| formula | space group | system | functional | remark | result |
|---|---|---|---|---|---|
| Cu(111) coating on YVO4(100) | - | - | ML-r2SCAN+rVV10 with HSE06 band edges | - | electron barrier height 0.37 eV |
| La5AlSe4 | I4/m | - | ML-r2SCAN+rVV10 | - | ω_p 3.06 eV |
| Th2SbN2 | I4/mmm | - | ML-DFT-r2SCAN | - | room-temperature resistivity 34.7 μΩ cm |
| Mg2ZnO3 | P-3m1 | F-for-O substitution (F_O), at the chemical potential limit most favorable to the defect | ML-r2SCAN with HSE06 band edges | further charges may be stable | defect formation energy at mid-gap 0.04 eV |
| Ru2ScSn | I4/mmm | neutral Ru monovacancy (V_Ru), Ru-rich | ML-DFT-r2SCAN | - | ΔE_f 0.49 eV |
| Pt(001) coating on rutile-structured GeO2(101) | - | - | ML-r2SCAN+rVV10 with HSE06 band edges | - | electron barrier height 1.10 eV |
| Nb3Sn/SiGe(001) interface | - | - | ML-DFT-r2SCAN | - | interface energy 0.53 J/m^2 |
| MgCu3Sb2 | P-4m2 | - | ML-r2SCAN, quasi-harmonic to first order | - | r²SCAN orientation-averaged coefficient of linear thermal expansion at room temperature 17.6 ppm/°C |
| Tl2Pd5Se6 | P4_2/mnm | (211)-oriented surface | ML-DFT-r2SCAN | - | γ_surf 0.50 J/m^2 |
| Y3Pd2Ga7 | Cmmm | (010)-oriented surface | ML-DFT-r2SCAN | - | work function φ 4.05 eV |
| TiMoS2 | Fm-3m | - | ML-DFT-r2SCAN | - | G 63 GPa |
| Li2Sr3CuAs3 | Cmcm | - | ML-DFT-r2SCAN | - | directionally averaged lattice thermal conductivity κ_l at room temperature for a monoisotopic composition (Peierls–Boltzmann equation, r2SCAN) 2.71 W/(m·K) |
| CaMg2N2(0001) [P-3m1]/BaAgP(10-10) [P6_3/mmc] interface | - | - | ML-r2SCAN+rVV10 with HSE06 band edges | - | hole barrier from CaMg2N2 into BaAgP -0.86 eV |
| YMoO4 | P3 | - | ML-r2SCAN+U | - | hole effective mass 6.8 m₀ |
| amorphous La56Mo25Se19 oxide | - | - | ML-DFT-r2SCAN | a learned potential made the glass | ε_s 17.4 |
| MgTa6Zn3Au2 | Pm-3n | - | ML-DFT-r2SCAN | - | mean linear CTE at room temperature 8.6 ppm/°C |